{"compound": "melt-quenched amorphous Ge–As–Te–Se (17 at.% Ge, 25 at.% As, 4 at.% Te and 54 at.% Se)", "method": "ML-r2SCAN with HSE06's shift", "remark": "a learned potential made the glass; this method failed a lab check", "estimated optical band gap (Tauc) [eV]": 1.49}
{"compound": "Fm-3m K2O(110) on F-43m BeO(110)", "method": "ML-r2SCAN+rVV10", "remark": "this method failed a lab check", "interfacial work of separation [J/m2]": 1.32}
{"compound": "FrNdMgPo3", "space_group": "R-3m", "system": "Po and Mg on each other's sites, charge: 0", "method": "ML-r2SCAN+rVV10", "formation energy of a close antisite pair [eV]": 3.98}
{"compound": "amorphous B58Al35Zn7 oxide", "method": "ML-r2SCAN+rVV10", "remark": "a learned potential made the glass", "material density [g cm⁻³]": 2.52}
{"compound": "CaCu2In5", "space_group": "Immm", "method": "ML-r2SCAN", "bulk modulus B [GPa]": 59}
{"compound": "BiCrO3(1-10) surface", "space_group": "P-1", "system": "from the bulk band edges", "method": "ML-r2SCAN+U", "ionization potential (IP) [eV]": 4.81}
{"compound": "PdCu6", "space_group": "R-3m", "system": "(10-14) surface", "method": "ML-r2SCAN", "surface energy per unit area [J/m2]": 1.68}
{"compound": "amorphous Sn0.8Ta0.2O2.1 on GaSb", "method": "ML-r2SCAN with hybrid band edges", "remark": "a learned potential made the glass; this method failed a lab check", "CBO (Sn0.8Ta0.2O2.1 minus GaSb) [eV]": -0.33}